Properties predicted by machine learning for materials that may not exist (not first-principles results):

Q: What does ML-r2SCAN+rVV10 with HSE06 band edges give for Fm-3m Ag(111) on P63mc AlN(10-10) (remark: this method failed a lab check)?
A: The barrier height ΦBn is 3.1 eV.

Task: estimate the ML-r2SCAN+rVV10 with HSE06 band edges result for P63/mmc AuSn(10-11) on P4mm PbTiO3(100) (remark: this method failed a lab check).
Answer: barrier height ΦBn 0.6 eV

Q: What does ML-r2SCAN+rVV10 with HSE06 band edges give for Li2O(111) [Fm-3m] contacted by ScAs(100) [Fm-3m] (remark: this method failed a lab check)?
A: The barrier height ΦBn is 4.2 eV.

Task: estimate the ML-r2SCAN+rVV10 with HSE06 band edges result for GdNbO4(010) [C2/c] contacted by CuSe2(001) [Pnnm] (remark: this method failed a lab check; 4f levels left out).
Answer: barrier height ΦBn 2.0 eV

Task: estimate the ML-r2SCAN+rVV10 with HSE06 band edges result for I4/mmm TiAl3(101) on Pnna BiTaO4(010) (remark: this method failed a lab check).
Answer: barrier height ΦBn 1.0 eV

Q: What does ML-r2SCAN+rVV10 with HSE06 band edges give for Bi2S3(100) [Pnma] contacted by HfSi(110) [Pnma] (remark: this method failed a lab check)?
A: The barrier height ΦBn is -0.1 eV.

Q: What does ML-r2SCAN+rVV10 with HSE06 band edges give for P63/mmc MnAs(10-10) on R3m MoS2(0001) (remark: this method failed a lab check)?
A: The barrier height ΦBn is 0.7 eV.

Task: estimate the ML-r2SCAN+rVV10 with HSE06 band edges result for P21/c MoO2(010) on Cmce BaSiN2(010), fit 2 (remark: this method failed a lab check).
Answer: barrier height ΦBn 3.7 eV

Task: estimate the ML-r2SCAN+rVV10 with HSE06 band edges result for CaSe(100) [Fm-3m] contacted by PtGe2(101) [Pnnm] (remark: this method failed a lab check).
Answer: barrier height ΦBn 1.3 eV

Q: What does ML-r2SCAN+rVV10 with HSE06 band edges give for CaSnF6(01-12) [R-3] contacted by PaAs(100) [Fm-3m] (remark: this method failed a lab check)?
A: The barrier height ΦBn is 0.6 eV.

Task: estimate the ML-r2SCAN+rVV10 with HSE06 band edges result for HgCdTe2(001) [P-4m2] [zincblende (100)] contacted by Mn5Ge3(0001) [P63/mcm] (remark: this method failed a lab check).
Answer: barrier height ΦBn -0.3 eV

Q: What does ML-r2SCAN+rVV10 with HSE06 band edges give for Ba3MgNb2O9(11-20) [P-3m1] contacted by Mg(10-11) [P63/mmc] (remark: this method failed a lab check)?
A: The barrier height ΦBn is 0.1 eV.

Q: What does ML-r2SCAN+rVV10 with HSE06 band edges give for BaS(100) [Fm-3m] contacted by AuZn(110) [Pm-3m] (remark: this method failed a lab check)?
A: The barrier height ΦBn is 0.9 eV.

Q: What does ML-r2SCAN+rVV10 with HSE06 band edges give for MgAl2O4(110) [Fd-3m] contacted by CoSi2(111) [Fm-3m] (remark: this method failed a lab check)?
A: The barrier height ΦBn is 2.9 eV.

Q: What does ML-r2SCAN+rVV10 with HSE06 band edges give for LiCl(100) [Fm-3m] contacted by Pt(110) [Fm-3m] (remark: this method failed a lab check)?
A: The barrier height ΦBn is 4.2 eV.

Q: What does ML-r2SCAN+rVV10 with HSE06 band edges give for MoSe2(0001) [P63/mmc] contacted by NiSb(0001) [P63/mmc] (remark: this method failed a lab check)?
A: The barrier height ΦBn is 0.5 eV.